Estimated by a model fitted to DFT

| Compound | Theory | Remark | Work of separation [J m⁻²] |
|---|---|---|---|
| AuZn(100)/VTc(111) | ML-predicted r2SCAN+rVV10 | - | 3.95 |
| Pm-3m TbMg(110) on P63mc AlN(11-20) | ML-predicted r2SCAN+rVV10 | this method failed a lab check: work of separation | 1.91 |